Estimates, from a fitted model

Columns: ML-estimated thermal conductivity κ [W/(m K)]; ML-estimated bulk modulus [GPa]; ML-estimated shear modulus G [GPa]
BaCaSe3 0.88, 37, 18.8
K3Al5AgBi3S14 0.71, 30, 16.2
Sb3Ru 4.72, 100, 58
YPdIn 13.1, 90, 30.7
LiSb5S8 1.02, 30, 15.8
Al0.39B0.61N 40.2, 260, 192
Sc0.97Yb0.03BO3 19.1, 170, 80
tetragonal KAl2AgTe4 (No. 122) 0.77, 25, 10.4